Ag$_4$Ga$_4$In$_2$Sc$_{10}$Zn$_3$ [No. 47] by ML-r2SCAN → E$_f$ -0.46 eV atom⁻¹
Cl$_8$CsYZn$_2$ [No. 148] by ML-r²SCAN+rVV10 → E$_f$ -2.03 eV atom⁻¹
BaSe3S4 [P3] by ML-r2SCAN → E$_f$ -0.58 eV atom⁻¹
Li2AlCrO4 [P2/m] by ML-r²SCAN+U → E$_f$ -2.73 eV atom⁻¹
H$_8$Li$_{15}$Na$_5$Se$_8$ [No. 12] by ML-r2SCAN → E$_f$ -0.99 eV atom⁻¹
AlGeTa [No. 43] by ML-r2SCAN → E$_f$ -0.27 eV atom⁻¹
InO$_{14}$Ra$_6$Sb$_2$V [No. 4] by ML-r2SCAN → E$_f$ -2.48 eV atom⁻¹
Mg6Ni6Te23Pd9Se15 [Pmm2] by ML-r²SCAN+rVV10 → E$_f$ -0.47 eV atom⁻¹
SbHf4Rh5 [P4/mmm] by ML-r2SCAN → E$_f$ -0.83 eV atom⁻¹
BaO$_{18}$Pt$_7$SrTa$_7$ [No. 123] by ML-r2SCAN → E$_f$ -2.26 eV atom⁻¹
HfN$_5$NiY$_3$ [No. 12] by ML-r2SCAN → E$_f$ -1.58 eV atom⁻¹
Au$_6$In [No. 148] by ML-r2SCAN → E$_f$ -0.06 eV atom⁻¹